Estimates for ideal, clean interfaces

At the ML-predicted r2SCAN+rVV10 level, Cmcm NiB (010) on Pm-3m BaMoO3 (111) shows an ideal work of separation of 2.8 J/m². According to ML-predicted r2SCAN+rVV10, I4/mcm Ta2Ni (110) on Cmc2_1 Ag5SbS4 (110) (remark: this method failed a lab check: work of separation) has an ideal work of separation of 3.2 J/m². According to ML-predicted r2SCAN+rVV10, Pm-3m NiAl (110) on P-6m2 WC (11-20) has an ideal work of separation of 3.6 J/m². At the ML-predicted r2SCAN+rVV10 level, Pm-3m BaMoO3 (110) on Pcca BiGaO3 (001) (remark: this method failed a lab check: work of separation) shows an ideal work of separation of 1.2 J/m². At the ML-predicted r2SCAN+rVV10 level, Pm-3n Nb3Pt (111) on P-3m1 Ta2C (01-11) shows an ideal work of separation of 4 J/m². According to ML-predicted r2SCAN+rVV10, Fm-3m GdSb (100) on I2_13 Hg3S2Cl2 (100) (remark: this method failed a lab check: work of separation) has an ideal work of separation of 1.4 J/m². At the ML-predicted r2SCAN+rVV10 level, Fd-3m ZnAl2O4 (100) on Pnma CaZrO3 (010) shows an ideal work of separation of 2.6 J/m². According to ML-predicted r2SCAN+rVV10, Fd-3m LuIr2(110) on Pm-3m NdZn(110) has an ideal work of separation of 3.7 J/m².